{"compound": "La₂SiO₅ (1̄01) (X1 oxyorthosilicate structure) with an Ag (111) overlayer", "method": "ML-r2SCAN+rVV10 with HSE06 band edges", "n-type Schottky barrier [eV]": 3.0}
{"compound": "(001) Tb₃Ni₄Ge₄ surface", "space_group": "Immm, no. 71", "method": "ML-r2SCAN meta-GGA", "surface energy [J/m2]": 1.5}
{"compound": "NdTh₅", "space_group": "P4/mmm, no. 123", "system": "neutral Th-site vacancy, thorium-rich environment", "method": "ML-r2SCAN meta-GGA", "defect formation enthalpy ΔH_f [eV]": 1.8}
{"compound": "Cr(OH)N", "space_group": "Cmc2₁, no. 36", "system": "temperature: 300", "method": "ML-r2SCAN+rVV10", "average lattice thermal conductivity κ_L at 300 K without isotope scattering (Boltzmann transport equation, r2SCAN) [W/(m·K)]": 44}
{"compound": "Ba4MgSnSb10", "space_group": "Cm", "method": "ML-r2SCAN+rVV10", "elastic shear modulus [GPa]": 17}
{"compound": "Si₀.₅₆₂₅Ge₀.₄₃₇₅/Si₀.₉₃₇₅Ge₀.₀₆₂₅, strained to Si₀.₂₅Ge₀.₇₅ (001)", "method": "ML-HSE06 + SOC", "remark": "this method failed a lab check", "VBM of Si₀.₅₆₂₅Ge₀.₄₃₇₅ relative to Si₀.₉₃₇₅Ge₀.₀₆₂₅ [eV]": 0.2}
{"compound": "Cd₄Al₆MoO₁₆", "space_group": "I4̄3m, no. 217", "method": "ML-r2SCAN meta-GGA", "elastic shear modulus [GPa]": 33}
{"compound": "amorphous Lu72Pb28 oxide", "method": "ML-r2SCAN+rVV10", "remark": "a learned potential made the glass", "formation energy [eV/atom]": -3.1}
{"compound": "HfFe₅Ag₂Ru", "space_group": "Fd3̄m, no. 227", "system": "single Ru ↔ Ag site swap, charge: 0", "method": "ML-r2SCAN meta-GGA", "defect formation energy E_form of a closely spaced antisite pair [eV]": 0.3}
{"compound": "GaP₀.₇₅Sb₀.₂₅/GaAs₀.₆₂₅P₀.₃₇₅, strained to AlAs₀.₄₃₇₅P₀.₅₆₂₅ (001)", "method": "ML-HSE06 + SOC", "remark": "this method failed a lab check", "VBM of GaP₀.₇₅Sb₀.₂₅ relative to GaAs₀.₆₂₅P₀.₃₇₅ [eV]": 0.3}
{"compound": "SrO (100)/Na₂O (111) heterojunction, coincidence cell 2", "method": "ML-r2SCAN+rVV10 with HSE06 band edges", "VBM of SrO relative to Na₂O [eV]": -0.3}
{"compound": "Lu–Al–O–N glass (23.8 at.% Lu, 17.2 at.% Al, 53.6 at.% O and 5.3 at.% N)", "method": "ML-r2SCAN+rVV10", "remark": "a learned potential made the glass", "modulus of elasticity [GPa]": 128}
{"compound": "Li₆Mg₃Cu₂H₁₈Pd", "space_group": "P4/mmm, no. 123", "system": "single Li ↔ H site swap, charge: 0", "method": "ML-r2SCAN meta-GGA", "defect formation energy E_form of a closely spaced antisite pair [eV]": 0.6}
{"compound": "Bi(0001) on TiO2-ended SrTiO3(001) (cubic perovskite structure)", "method": "ML-r2SCAN+rVV10 with HSE06 band edges", "n-type Schottky barrier [eV]": 0.8}
{"compound": "FePt3O6", "space_group": "Cmmm", "method": "ML-r2SCAN+U", "remark": "without LO-TO splitting", "ω_max(Γ) [cm⁻¹]": 734}
{"compound": "Pd4GeAs", "space_group": "Pnma", "method": "ML-r2SCAN meta-GGA", "formation energy from the elements [eV/atom]": -0.4}